Approximate values: calculated results with some random noise added.

Checked the approximate hybrid DFT (HSE06) complex binding energy for neutral defects (energy released on pairing) for the Li–vacancy complex (Li_Be–V_Be) in wurtzite beryllium oxide (P6_3mc) (remark: Li_Be–v_Be can rearrange into a lower defect) and got about 0.73 eV.
Note on B on Ga's site next to Be on Ga's site in zinc-blende GaAs (F-43m): complex binding energy for neutral defects (energy released on pairing) with approximate hybrid DFT (HSE06) is about -0.12 eV.
What does approximate hybrid DFT (HSE06) give for the complex binding energy for neutral defects (energy released on pairing) of the P–P complex (P_Si–P_Si) in zircon-type ZrSiO4? 0.99 eV.
For the P–P complex (P_S–P_S) in 2H-molybdenum disulfide (P6_3/mmc) (remark: P_S–P_S(0) has its parts in two layers), the complex binding energy for neutral defects (energy released on pairing) expected from approximate hybrid DFT (HSE06) is 0.46 eV.
The entry for Al on Zn's site next to In on Zn's site in wurtzite ZnO (P63mc) records the approximate hybrid DFT (HSE06) complex binding energy for neutral defects (energy released on pairing) as -0.41 eV.
Question: For the Ge–Zn complex (Ge_Al–Zn_Al) in wurtzite aluminum nitride, what is the complex binding energy for neutral defects (energy released on pairing) in approximate hybrid DFT (HSE06)? Answer: 5.3 eV.
Next is interstitial H next to interstitial H in bixbyite In2O3 (Ia-3), where approximate hybrid DFT (HSE06) puts the complex binding energy for neutral defects (energy released on pairing) at 0.06 eV.
The approximate hybrid DFT (HSE06) value of the complex binding energy for neutral defects (energy released on pairing) for the Zr–H complex (Zr_La–H_i) in A-lanthanum oxide (remark: a level of Zr_La(0) may be missing) is 3.81 eV.
For the O–H complex (O_N–H_i) in 2H-aluminum nitride, approximate hybrid DFT (HSE06) gives the complex binding energy for neutral defects (energy released on pairing) as about 3.76 eV.
